Machine-learning estimates, not calculations

With ML-estimated r²SCAN+rVV10, we obtain for I41/amd Sn(110) on Pnma InSbS3(001) (remark: this method failed a lab check: work of separation) a W_sep of 0.52 J/m2.
Calculations on the P6₃/mmc Sr(101̄1)/Fm3̄m Ir(110) interface with ML-estimated r²SCAN+rVV10 yield a W_sep of 3.19 J/m2.
With ML-estimated r²SCAN+rVV10, we obtain for Fd-3m LaRu2(100) on Fd-3m NdMg2(100) a W_sep of 2.93 J/m2.
With ML-estimated r²SCAN+rVV10, we obtain for the Fm3̄m CeO₂(111)/Pnma YScO₃(001) interface a W_sep of 1.31 J/m2.
Calculations on Fm-3m Pd(111) on Fm-3m Li3Sb(100) with ML-estimated r²SCAN+rVV10 (remark: this method failed a lab check: work of separation) yield a W_sep of 2.17 J/m2.
Calculations on R32 Ni3Se2(10-11) on Fm-3m Co2MnGa(110) with ML-estimated r²SCAN+rVV10 yield a W_sep of 2.06 J/m2.
Calculations on P42/mnm IrO2(110) on P63/mmc Ta2AlC(0001) with ML-estimated r²SCAN+rVV10 yield a W_sep of 5.03 J/m2.
With ML-estimated r²SCAN+rVV10, we obtain for the Cmcm ZrSi₂(001)/Pnma LaRhO₃(110) interface (remark: this method failed a lab check: work of separation) a W_sep of 2.84 J/m2.
With ML-estimated r²SCAN+rVV10, we obtain for Immm Sr2PdO3(001) on R-3m NaYS2(0001) a W_sep of 0.76 J/m2.
Calculations on P63/mmc NbSe2(0001) on R-3m MoB2(10-14) with ML-estimated r²SCAN+rVV10 yield a W_sep of 1.23 J/m2.
Calculations on the Immm CsS(011)/R3̄m BaNiF₆(112̄0) interface with ML-estimated r²SCAN+rVV10 yield a W_sep of 0.79 J/m2.
With ML-estimated r²SCAN+rVV10, we obtain for the P4mm PbTiO₃(100)/P3̄m1 La₂O₂Se(011̄1) interface a W_sep of 1.49 J/m2.